Estimates, from a fitted model

# ML-estimated refractive index n; ML-estimated energy of formation [eV/atom]; ML-estimated melting point [kelvins]; ML-estimated thermal conductivity [W/(cm K)]
CdSnSb2 is 3.33 -0.05 679 0.0341
EuBr3 (europium(III) bromide) is 2.08 -2.0 879 0.0114
Rb6SrO4 is 1.77 -1.5 1020 0.0105
PrGaSeO2 is 2.38 -2.6 1662 0.0419
La3Ta2N4.8P0.2O2 is 2.97 -2.1 2033 0.0261
Zn0.014Ni0.021Hf0.035Al0.93N is 2.15 -1.6 2424 0.170
K2Ni2Cr3O12 is 1.96 -1.8 1147 0.0282
RbTiGaO4 is 1.72 -2.7 1379 0.0212